Ti₇Be₄CaSr₆BaO₂₆ (P1) was studied in ML-r2SCAN meta-GGA, where its predicted energy band gap equals 2.54 eV.

Within ML-r²SCAN+rVV10 with HSE06 band edges, a selenium-site vacancy in PuLaCs₂Se₄ (P2/m) (remark: further charges may be stable) is found to have an E(0/−1) - E_VBM of 2.18 eV.

a trigonal Er₂O₂Se(0001)/rhombohedral CaUO₄(01-12) heterostructure was studied in ML-r²SCAN+rVV10 with HSE06 band edges (remark: 4f levels left out), where its VBO (Er₂O₂Se − CaUO₄) equals 2.36 eV.

Within an ML model of the study of adsorption in HSE06+D4 (starting from r²SCAN's structures), ZnAuSi (111) (F-43m) is found to have a ΔE_ads(COOH) at the HSE06-D4 level of -1.08 eV.

Within ML-r²SCAN+rVV10, amorphous Hf67H33 at 2.551 g/cm³ (remark: a learned potential made the glass) is found to have a formation energy of -0.13 eV/atom.

The (10-10) surface of GaTi3C2 (P63/mmc) was studied in ML-r2SCAN meta-GGA, where its OH adsorption energy (r2SCAN) equals -1.82 eV.

the interface of Zn₀.₉₃₇₅Cd₀.₀₆₂₅S₀.₃₇₅Se₀.₆₂₅ with Si₀.₈₇₅Ge₀.₁₂₅, (001) orientation, at the in-plane lattice constant of In₀.₁₂₅Al₀.₈₇₅As was studied in ML-HSE06 + spin-orbit coupling (remark: this method failed a lab check), where its VBO (Zn₀.₉₃₇₅Cd₀.₀₆₂₅S₀.₃₇₅Se₀.₆₂₅ − Si₀.₈₇₅Ge₀.₁₂₅) equals -1.01 eV.

Zr₂MgK₂S₆ (20-1) (C2/m) (from the bulk band edges) was studied in ML-r²SCAN+rVV10, where its ionization potential (IP) equals 5.18 eV.

Within ML-r2SCAN meta-GGA, a Be electrode on ZrO₂, with 2 interfacial O atoms per nm² (remark: a learned potential made the glass; this method failed a lab check) is found to have an effective work function of 3.68 eV.

Within ML-r²SCAN+U, K2CuCl2F2 (Cmce) is found to have a ΔE_f of -2.12 eV/atom.

Within ML-r²SCAN+rVV10, CdBeO₂ (Pmmn) is found to have a bulk modulus B_0 of 162 GPa.

bilayer CuBr₅ was studied in ML-r²SCAN+rVV10 (remark: this method failed a lab check), where its work of adhesion equals 0.238 J m-2.

Within ML-HSE06 with spin-orbit coupling where it matters, over all directions, NbAl₃Ba₃Si₂O₁₄ (Pm) is found to have an average electron effective mass of 4.5 m₀.

Within an ML model of a dielectric-dependent hybrid + spin-orbit coupling, β-AlIn0.25Ga0.75O3/β-AlIn0.5Ga0.5O3 on β-Ga2O3(010) (remark: this method failed a lab check) is found to have a CBO (β-AlIn₀.₅Ga₀.₅O₃ − β-AlIn₀.₂₅Ga₀.₇₅O₃) of -0.59 eV.

amorphous Al71Ge20La9 oxide was studied in ML-r2SCAN meta-GGA (remark: a learned potential made the glass), where its ε_s equals 10.3.

The (110) surface of AlInGa2P4 (I-4m2) was studied in ML-r2SCAN meta-GGA, where its ionization potential (IP) equals 5.64 eV.

Rh₃MnZr₄ (Im-3m) was studied in ML-r2SCAN meta-GGA, where its bulk resistivity at room temperature equals 24.2 μΩ-cm.

Within ML-r²SCAN+rVV10, Al₃CuNb₂ (01-18) (R-3m) is found to have a work function φ of 4.34 eV.

Within ML-r²SCAN with hybrid band edges, a Tm₀.₉Ga₀.₁O₁.₅/1L-WS₂ stack (remark: a learned potential made the glass; this method failed a lab check; 4f levels left out) is found to have a CBO (Tm₀.₉Ga₀.₁O₁.₅ relative to WS₂) of 2.71 eV.

Within ML-HSE06 hybrid DFT, GeBPO₅ (001) (P-1) (from the bulk band edges) is found to have an ionization potential (IP) of 7.08 eV.

Within ML-r²SCAN, quasi-harmonic to first order, Mg4Sc2FeO8 (Pnma) is found to have an α_V/3 at 300 K (r2SCAN) of 10.4 ppm/°C.

Within ML-r²SCAN+rVV10 with HSE06 band edges, an orthorhombic Ba₂ZnAs₂(010)/trigonal SiO₂(01-11) heterostructure is found to have a VBO (Ba₂ZnAs₂ − SiO₂) of 4.77 eV.

Within ML-r2SCAN meta-GGA, PtCo₂AlNbZr₁₀ (Fm-3m) is found to have a bulk modulus B_0 of 119 GPa.

a monoclinic PbTi₃O₇(001)/orthorhombic LiC(011) heterostructure was studied in ML-r²SCAN+rVV10 with HSE06 band edges, where its VBO (PbTi₃O₇ − LiC) equals 0.38 eV.

Within ML-HSE06 + spin-orbit coupling, the interface of Si₀.₉₀₆₂₅Ge₀.₀₉₃₇₅ with Si₀.₆₅₆₂₅Ge₀.₃₄₃₇₅, (001) orientation, at the in-plane lattice constant of Si₀.₃₇₅Ge₀.₆₂₅ (remark: this method failed a lab check) is found to have a CBO (Si₀.₆₅₆₂₅Ge₀.₃₄₃₇₅ − Si₀.₉₀₆₂₅Ge₀.₀₉₃₇₅) of 0.23 eV.

the interface of InAs₀.₇₅P₀.₂₅ with AlAs₀.₂₅Sb₀.₇₅, (001) orientation, at the in-plane lattice constant of InAs was studied in ML-HSE06 + spin-orbit coupling (remark: this method failed a lab check), where its CBO (AlAs₀.₂₅Sb₀.₇₅ − InAs₀.₇₅P₀.₂₅) equals 1.13 eV.

Within ML-r²SCAN+rVV10 with HSE06 band edges, a cubic BaF₂(111)/orthorhombic InGaN₂(100) [wurtzite (11-20)] heterostructure is found to have a VBO (BaF₂ − InGaN₂) of -4.61 eV.

Within ML-r²SCAN+rVV10 with HSE06 band edges, monolayer ZrSe3 on Pb(111) (remark: this method failed a lab check) is found to have a Schottky barrier Φ_n of 0.41 eV.

Within ML-r2SCAN meta-GGA, CaSiO₃ (R-3) (at 300 K) is found to have a lattice thermal conductivity κ_pure of isotopically pure material of 11.5 W/(m·K).

Within ML-r²SCAN+rVV10, amorphous Si28Se55S17 (remark: a learned potential made the glass) is found to have a mass density ρ_m of 3.05 g/cm^3.

Within ML-r2SCAN meta-GGA, Nb₅SrO₁₃ (Pbcm) is found to have a ΔE_f of -2.98 eV/atom.

Within ML-r2SCAN meta-GGA, Ti₂CaSrO₆ (Fm-3m) is found to have a predicted energy band gap of 2.31 eV.